| Crystal | Symmetry | Functional | Result |
|---|---|---|---|
| trigonal Bi₂Mg₂Ba | P3̄m1 | ML-r2SCAN+rVV10 | vibrational contribution to the free energy at 298 K -51 meV per atom |
| trigonal Ni₈Zn₃Sr₃Ba₄ | P3̄m1 | ML-r²SCAN | stiffness coefficient c11 74 GPa |